Calculated results with some random noise added

1. zinc-blende ZnS, complex of a H atom at an interstitial site and a H interstitial: approximate HSE06 binding energy (positive if they attract) (between neutral defects) 3.33 eV
2. wurtzite BeO, missing Be atom next to a H interstitial: approximate HSE06 -1/-3 level relative to the VBM 8.11 eV
3. SiGe (F-43m), Ru migration by the interstitial mechanism, ordered zinc-blende, charge 0, unpaired electrons: 2: approximate HSE06 (remark: The search reached its limit of time before it had tried every likely hop, so a lower path is likelier than usual) long-range migration barrier (in all three dimensions) 1.66 eV
4. ferroelectric orthorhombic HfO2, La_Hf-Mg_Hf pair: approximate HSE06 (remark: the host may rearrange around La_Hf–Mg_Hf(+1)) E(+1/0) − E_VBM 0.81 eV
5. wurtzite GaN, complex of S at a N site and Si replacing a Ga atom: approximate HSE06 energy released by the reaction S_N(+1) + Si_Ga(+1) → S_N–Si_Ga(+2) -0.65 eV
6. β-Si3N4 (P63/m), first-neighbour pair formed by substitutional Ti on the Si site and the H_i defect: approximate HSE06 ε(0/-1) referenced to the valence band edge 2.94 eV
7. α-Al2O3, one F atom in place of a host O atom paired with an empty Al lattice site at nearest-neighbour distance: approximate HSE06 energy of the -1/-2 transition above the valence band top 2.05 eV
8. zinc-blende GaP, N-on-P substitution with an empty P lattice site as its nearest neighbour: approximate HSE06 (remark: N_P–v_P can rearrange into a lower defect) +1/-1 thermodynamic level (from VBM) 1.41 eV
9. HfZrO4 (Pc), nearest-neighbor pair of fluorine on the oxygen site and carbon replacing an oxygen atom, an ordered alloy: approximate HSE06 association energy for C_O(-2) + F_O(0) → C_O–F_O(-2) 0.35 eV
10. monoclinic ZrO2, Ga_int^+1: approximate HSE06 migration barrier (along [1 0 1]) 2.92 eV
11. InGaZnO4 (P2/m), nearest-neighbor pair of an O_i interstitial and a Sn_Ga substitution, an ordered alloy: approximate HSE06 (remark: Sn_Ga–O_i(+1) is lower with its parts further apart) charge-conserving binding energy for Sn_Ga(+1) + O_i(0) → Sn_Ga–O_i(+1) -0.51 eV
12. wurtzite ZnO, complex of copper replacing a zinc atom and a vacancy on the oxygen site: approximate HSE06 thermodynamic +2/+1 level above the valence band 0.98 eV
13. wurtzite AlN (P63mc), one S atom in place of a host N atom with a vacancy left by a missing N atom as its nearest neighbour: approximate HSE06 ε(-1/-2) referenced to the valence band edge 5.03 eV
14. beta-Ga2O3 (C2/m), F_O substitutional defect paired with the Fe_Ga substitutional defect at nearest-neighbour distance: approximate HSE06 binding energy of the neutral pair 1.17 eV
15. GeO2 (P3121), F migration by the interstitial mechanism, α-quartz, charge -1: approximate r2SCAN diffusion barrier (along [0 0 1]) 0.18 eV
16. Pt (Fm-3m), Ru_Pt bound to a nearest-neighbour Pt vacancy, fcc: approximate r2SCAN (remark: The final single points moved r2SCAN's barrier by -0.27 eV, so it depends on the k-points, or on which electronic state a run finds) diffusion barrier (in all three dimensions) 1.69 eV
17. bulk 2H-WS2, C on S's site next to a vacancy of W: approximate HSE06 pair binding energy for a Fermi level at the valence band's top 1.38 eV
18. WSe2 (P63/mmc), interstitial Co diffusion, bulk 2H, charge +1, unpaired electrons: 2: approximate r2SCAN activation energy for migration (within the (0 0 1) plane) 0.43 eV
19. diamond cubic Si (Fd-3m), Ge_Si-O_i pair: approximate HSE06 binding energy for Ge_Si(0) + O_i(0) → Ge_Si–O_i(0) -0.05 eV
20. anatase TiO2, nearest-neighbour pair of the Al-on-Ti substitution and a vacancy on the O sublattice: approximate HSE06 depth of the +2/+1 level below the CBM 3.26 eV
21. B1 MgO, vacant O site with the F-on-O substitution as its nearest neighbour: approximate HSE06 (remark: at or just beyond a band edge in HSE06) location of ε(+1/0) above the valence band edge 6.64 eV
22. YOF, Ta atom at an interstitial site with charge +5, rhombohedral: approximate r2SCAN (remark: In r2SCAN a form with the displaced host atom further from the guest, or the host further rearranged, lies up to 0.3 eV below the lowest compact form; In r2SCAN the search met a form with two or more host atoms on other elements' sites, 3.6 eV under the path's top; The r2SCAN search in 96 sites also met a path whose top is at only about 2.0 eV) migration barrier (within the (0 0 1) plane) 3.19 eV
23. AlAs (F-43m), mobile interstitial H [+1], zinc-blende: approximate HSE06 migration barrier (in all three dimensions) 0.44 eV
24. diamond, nearest-neighbor pair of the C vacancy and Mg in place of one C atom: approximate HSE06 equilibrium binding energy at the valence band's top 6.89 eV
25. SiO2 (P3221), N on the O site paired with a O vacancy in charge state +1, α-quartz: approximate HSE06 (remark: r2SCAN's barrier changed by -0.33 eV from the smaller supercell to the larger, so it may not be converged in the cell's size; In r2SCAN a form with the empty site further from the guest, or the host further rearranged, lies up to 1.1 eV below the lowest compact form; The r2SCAN search in 72 sites also met a path whose top is at only about 3.4 eV) migration energy (in all three dimensions) 4.45 eV
26. cubic In2O3, first-neighbour pair formed by N substituting for O and substitutional C on the O site: approximate HSE06 (remark: C_O–N_O(+5) may not be converged) transition level above valence band (+5/+3) 1.36 eV
27. c-BAs, As on B's site next to Si on B's site: approximate HSE06 binding energy evaluated at the valence band's top -0.86 eV
28. hafnon, HfSiO4, B on Si's site next to P on Si's site: approximate HSE06 ε(+1/0) − E_V 0.57 eV
29. bixbyite Sc2O3, +3 state of mobile interstitial Mn, unpaired electrons: 4: approximate r2SCAN migration barrier (in all three dimensions) 0.69 eV
30. LaAlO3 (R-3c), S_O bound to a nearest-neighbour O vacancy carrying total charge +2, rhombohedral: approximate r2SCAN rate-limiting migration barrier (in all three dimensions) 0.75 eV
31. tetragonal SrTiO3, interstitial Ge with charge +4: approximate HSE06 migration barrier (in all three dimensions) 1.49 eV
32. bulk hexagonal BN, Mg on B's site next to O on N's site: approximate HSE06 binding energy (Fermi level at the valence band's top) 1.45 eV